Crystal & Space group & System & Method & Remark & Result \\
\hline
BaY2Te4 & P2/m & - & ML-r²SCAN+rVV10 & - & single-crystal elastic constant C66 22.3 GPa \\
La$_{2}$Ca$_{2}$TiO$_{7}$ & #113 & - & ML-DFT-r2SCAN & - & effective mass of conduction electrons within the a–b plane 1.90 m0 \\
KScP4O12 & P21 & - & ML-DFT-r2SCAN & - & v$_{l}$ 5.89 km s⁻¹ \\
Cs$_{2}$SrThSe$_{4}$ & #10 & - & ML-r²SCAN+rVV10 shifted to the HSE06 gap & - & ideal PCE at 0.5 μm absorber thickness (direct transitions only) 2.9 % \\
lithium ditungstate & #2 & bromine on the oxygen site, in the growth limit that most favours this defect & ML-r²SCAN with HSE06 band edges & further charges may be stable & defect formation energy at the valence band maximum (q = 0) 1.89 eV \\
Tl$_{2}$SnP$_{2}$S$_{6}$ & #147 & - & ML-r²SCAN with spin–orbit coupling & - & k-linear spin-splitting coefficient of the valence band 0.0000 eV Å \\
KAg3Ca4Si3S12 & P-43n & - & ML-r²SCAN+rVV10 & - & net spin moment 0.000 Bohr magnetons per atom \\
KBiPbO$_{3}$ & #199 & - & ML-r²SCAN shifted to the HSE06 gap with spin–orbit coupling & - & α$_{dir}$(589 nm) 0.0 per μm \\
Al$_{3}$V$_{21}$B$_{2}$C$_{14}$ & #88 & - & ML-DFT-r2SCAN & - & phonon contribution to the Helmholtz free energy (T = 298 K) 60 meV atom⁻¹ \\
Sc$_{2}$CrTiO$_{6}$ & #12 & - & ML-r²SCAN+U & - & valence-band separation E$_{v1}$ − E$_{v2}$ within the VBM spin channel 1.333 eV \\
CsBrO$_{2}$ & #63 & - & ML-r²SCAN with spin–orbit coupling & - & conduction-band spin splitting 0.0 meV \\
Sr2La2MgZrO8 & P21/m & - & ML-DFT-r2SCAN & - & single-crystal elastic constant C12 72 GPa \\